{"formula": "amorphous Si0.46Hf0.44Ca0.1O1.9", "xc": "ML-r2SCAN with HSE06's shift", "remark": "a learned potential made the glass; this method failed a lab check", "predicted Tauc gap [eV]": 6.0}
{"formula": "amorphous Bi65Fe21Y14 oxynitride with 50% N", "xc": "ML-r2SCAN with HSE06's shift", "remark": "a learned potential made the glass; this method failed a lab check", "predicted Tauc gap [eV]": 2.2}
{"formula": "amorphous Si0.46Y0.39B0.15OxNy (N/(N+O) = 0.2)", "xc": "ML-r2SCAN with HSE06's shift", "remark": "a learned potential made the glass; this method failed a lab check", "predicted Tauc gap [eV]": 5.1}
{"formula": "amorphous Ta0.48Ga0.34Mg0.18O1.89", "xc": "ML-r2SCAN with HSE06's shift", "remark": "a learned potential made the glass; this method failed a lab check", "predicted Tauc gap [eV]": 4.9}
{"formula": "amorphous Zr0.4Si0.31W0.24La0.05OxNy (N/(N+O) = 0.13)", "xc": "ML-r2SCAN with HSE06's shift", "remark": "a learned potential made the glass; this method failed a lab check", "predicted Tauc gap [eV]": 3.9}
{"formula": "amorphous Al79Zr15Ti6 oxide", "xc": "ML-r2SCAN with HSE06's shift", "remark": "a learned potential made the glass; this method failed a lab check", "predicted Tauc gap [eV]": 4.5}
{"formula": "amorphous Ge27Se44Te29", "xc": "ML-r2SCAN with HSE06's shift", "remark": "a learned potential made the glass; this method failed a lab check", "predicted Tauc gap [eV]": 1.1}
{"formula": "amorphous Si0.69Mg0.23B0.08O1.73", "xc": "ML-r2SCAN with HSE06's shift", "remark": "a learned potential made the glass; this method failed a lab check", "predicted Tauc gap [eV]": 6.6}
{"formula": "amorphous In10S90", "xc": "ML-r2SCAN with HSE06's shift", "remark": "a learned potential made the glass; this method failed a lab check", "predicted Tauc gap [eV]": 2.1}
{"formula": "amorphous Zr0.93Te0.07O2", "xc": "ML-r2SCAN with HSE06's shift", "remark": "a learned potential made the glass; this method failed a lab check", "predicted Tauc gap [eV]": 4.6}
{"formula": "amorphous Hf42Al23Ta20La15 oxide", "xc": "ML-r2SCAN with HSE06's shift", "remark": "a learned potential made the glass; this method failed a lab check", "predicted Tauc gap [eV]": 5.1}
{"formula": "amorphous Ta0.79Al0.14Bi0.07O2.29", "xc": "ML-r2SCAN with HSE06's shift", "remark": "a learned potential made the glass; this method failed a lab check", "predicted Tauc gap [eV]": 4.6}